Machine-learning estimates, not calculations

- Fm-3m Na2Se(111)/Fd-3m Ge(100) junction: surrogate r²SCAN+rVV10 work of separation (WoS) 0.6 J/m²
- Pnma PtSi(011)/R-3m LiCoO2(10-14) junction: surrogate r²SCAN+rVV10 (remark: this method failed a lab check: work of separation) work of separation (WoS) 2.1 J/m²